A fitted model's guesses for known or invented materials (not simulated directly).

At the ML-r2SCAN with HSE06's shift level, amorphous Sc0.51Y0.44Ta0.05O1.55 (remark: a learned potential made the glass; this method failed a lab check) shows a predicted E_Tauc of 5.26 eV. At the ML-r2SCAN+rVV10 level, KAlBr4 (space group Pnna) shows a CBM effective mass of 0.38 m_e. According to an ML model of a dielectric-dependent hybrid+SOC, the SrZrxSn1−xO3 (x = 0.75)/Ba0.5Ca0.5Zr0.25Hf0.75O3 heterojunction, coherently strained to (001)-oriented BaZrO3 (remark: this method failed a lab check) has a valence band discontinuity ΔE_v (positive if higher in SrZr0.75Sn0.25O3) of -0.03 eV. According to ML-r2SCAN+rVV10 with HSE06 band edges, a film of rhombohedral FeBO3 (10-14) on rhombohedral RbSmO2 (10-14) (remark: 4f levels left out) has a valence band discontinuity ΔE_v (positive if higher in FeBO3) of -1.65 eV. According to ML-r2SCAN+rVV10, La4SbTe4 (31-2) (space group C2/m) has an E_vac − E_F of 3.37 eV. At the ML-r2SCAN+rVV10 level, amorphous Si60Ta40 oxide (remark: a learned potential made the glass) shows a mass per unit volume of 4.39 g/cm^3. According to ML-r2SCAN meta-GGA, crystalline V3ZrN4/Al2O3, with 7 interfacial O atoms per nm² (remark: a learned potential made the glass; this method failed a lab check) has an EWF of 5.50 eV. According to ML-r2SCAN meta-GGA, Ni and Ir on each other's sites in Y4Sc2Co6Ni3Ir6 (space group P-42m) (charge: 0) has a formation energy of a pair of neighbouring anti-site defects of -0.32 eV.